Compound; Symmetry; System; Method; Remark; Result
single-layer GaSe on a ZrC(100) electrode; -; -; ML-r2SCAN+rVV10; -; work per unit area to rigidly separate the interface 0.48 J/m2
TaIn₄; P1, No. 1; neutral missing In atom (v_{In}), In-rich regime; ML-r2SCAN+rVV10; -; defect formation enthalpy ΔH_f 1.12 eV
Ca₅In₂Sb₆; I-42d, No. 122; -; ML-r2SCAN+rVV10; -; effective hole mass 0.46 m0
Co2Si on Si(001), with segregated P; -; -; ML-r2SCAN with HSE06 band edges; this method failed a lab check; Φ_Bn 0.50 eV
CsSiAsTe; P-43m, No. 215; at T = 300 K; ML-DFT-r2SCAN; -; isotope-pure lattice thermal conductivity (LTC) 0.64 W m⁻¹ K⁻¹
CaGaNi₁₀; P6/mmm, No. 191; -; ML-DFT-r2SCAN; -; bulk elastic modulus 161 GPa
In₂Fe₂O₅; P-1, No. 2; -; ML-DFT-r2SCAN; -; estimated band-gap energy 0.00 eV
Rh(111)–V-terminated V₃Si(001) (A15 type) interface; -; -; ML-r2SCAN+rVV10; this method failed a lab check; interfacial work of separation 5.31 J/m2
In₂SeTe; C2/c, No. 15; (001)-oriented surface; ML-DFT-r2SCAN; -; surface formation energy 0.23 J/m2
interface between Ni₃Au and HfO₂; -; -; ML-DFT-r2SCAN; "a learned potential made the glass; this method failed a lab check"; metal gate effective work function 4.43 eV
La₃Ag₄Zn₂; C2/m, No. 12; -; ML-DFT-r2SCAN; -; bulk elastic modulus 60 GPa
As₂SeOI₂; Pm, No. 6; -; ML-r2SCAN+rVV10; -; E_form -0.42 eV/atom
Ca₆Ti₃OsPt₂O₁₈; C2/m, No. 12; neutral missing Os atom (v_{Os}), Os-rich regime; ML-DFT-r2SCAN; -; defect formation enthalpy ΔH_f 2.70 eV
Al(100)/Fe₃C(010) interface, fit 2; -; -; ML-r2SCAN+rVV10; this method failed a lab check; interfacial work of separation 4.00 J/m2
single-layer HfSe₂ on a Sn(101) electrode; -; -; ML-r2SCAN+rVV10 with HSE06 band edges; this method failed a lab check; Φ_Bn 0.23 eV
Sr₂Ti₃O₈; R-3m, No. 166; -; ML-DFT-r2SCAN; -; low-frequency dielectric constant 71